# Values estimated by a neural network (not simulated directly)

Within ML-r2SCAN meta-GGA, Sr7La15Zn7Si2Ru9 (P4/mmm, #123) is found to have a plasma frequency of 2.06 eV.
TaMn5Si4 (P4/mmm, #123) was studied in ML-r2SCAN meta-GGA, where its plasma frequency equals 3.09 eV.
Ra7Mn8Cu7Se22S (Pmma, #51) was studied in ML-r2SCAN meta-GGA, where its plasma frequency equals 1.23 eV.
Within ML-r2SCAN+rVV10, Y8Sn7Bi2Se8S3 (Pmm2, #25) is found to have a plasma frequency of 3.90 eV.
In2Sn10Pd5Rh3 (Amm2, #38) was studied in ML-r2SCAN meta-GGA, where its plasma frequency equals 4.05 eV.
Ru2Pt6Zn (C2/m, #12) was studied in ML-r2SCAN meta-GGA, where its plasma frequency equals 3.54 eV.
Within ML-r2SCAN meta-GGA, Sc2Mg3Hg3 (R3m, #160) is found to have a plasma frequency of 4.40 eV.
Within ML-r2SCAN meta-GGA, LaHfTaGa2 (I-4m2, #119) is found to have a plasma frequency of 3.20 eV.
Within ML-r2SCAN meta-GGA, YScB4 (Immm) is found to have a plasma frequency of 4.99 eV.
Within ML-r2SCAN meta-GGA, Ca5PdGa2 (I4/mcm, #140) is found to have a plasma frequency of 2.41 eV.
Within ML-r2SCAN meta-GGA, FeRu6Al (P4/mmm, #123) is found to have a plasma frequency of 3.87 eV.
Ra2AcIrO6 (C2/m, #12) was studied in ML-r2SCAN meta-GGA, where its plasma frequency equals 0.96 eV.
Zr10Sc7FeRu12 (P4/mbm, #127) was studied in ML-r2SCAN meta-GGA, where its plasma frequency equals 3.29 eV.
Within ML-r2SCAN meta-GGA, FePd13 (C2/m, #12) is found to have a plasma frequency of 4.96 eV.
ZrHfC2 (R-3m) was studied in ML-r2SCAN meta-GGA, where its plasma frequency equals 3.53 eV.
Ba2Re2Ni8AsRu2 (Pmmn, #59) was studied in ML-r2SCAN meta-GGA, where its plasma frequency equals 2.38 eV.
Within ML-r2SCAN meta-GGA, Sr2Mg12Pd7 (P-6, #174) is found to have a plasma frequency of 4.20 eV.
Within ML-r2SCAN meta-GGA, TiPd12Bi3 (Pmmm, #47) is found to have a plasma frequency of 2.91 eV.
Within ML-r2SCAN meta-GGA, YNiSi3 (I4mm, #107) is found to have a plasma frequency of 4.71 eV.
Within ML-r2SCAN meta-GGA, Mn3V20In3Te6 (P3m1, #156) is found to have a plasma frequency of 1.30 eV.
Within ML-r2SCAN meta-GGA, La5Ag3 (I4/mcm) is found to have a plasma frequency of 2.20 eV.
Within ML-r2SCAN meta-GGA, CaSi7Sn8Ir14Ru2 (C2, #5) is found to have a plasma frequency of 2.19 eV.
Within ML-r2SCAN meta-GGA, Hf2Cu7 (C2/m, #12) is found to have a plasma frequency of 3.75 eV.
Be2Cu3 (Cmce) was studied in ML-r2SCAN meta-GGA, where its plasma frequency equals 7.03 eV.
Na4AgAu2 (R-3m, #166) was studied in ML-r2SCAN meta-GGA, where its plasma frequency equals 4.32 eV.
Within ML-r2SCAN meta-GGA, NdNi4N2 (P4_2/mnm, #136) is found to have a plasma frequency of 2.68 eV.
Hf5Mg4In2Ga (P-3m1) was studied in ML-r2SCAN meta-GGA, where its plasma frequency equals 2.87 eV.
BaCu6Ge2 (P4/mmm, #123) was studied in ML-r2SCAN meta-GGA, where its plasma frequency equals 4.99 eV.
CuTa4S8 (F-43m) was studied in ML-r2SCAN meta-GGA, where its plasma frequency equals 2.12 eV.
Y7Pd4Sn13 (P4/m) was studied in ML-r2SCAN meta-GGA, where its plasma frequency equals 2.98 eV.
Within ML-r2SCAN meta-GGA, Mg6In5Sc (C2/m, #12) is found to have a plasma frequency of 5.73 eV.
Within ML-r2SCAN meta-GGA, CaPt4Sn2 (P4_2/mnm, #136) is found to have a plasma frequency of 4.03 eV.